Task: estimate the ML-r2SCAN result for UAuSb2 (space group P4/mmm).
Answer: estimated band gap 0.00 eV

Q: What does ML-r2SCAN give for Ca2Rh4PtB4 (space group #69)?
A: The estimated band gap is 0.00 eV.

Q: What does ML-r2SCAN give for Ti6Ga3FeCoIr (space group #107)?
A: The estimated band gap is 0.00 eV.

Task: estimate the ML-r2SCAN result for Ga15Co12Sn2Ir (space group I4/mmm).
Answer: estimated band gap 0.00 eV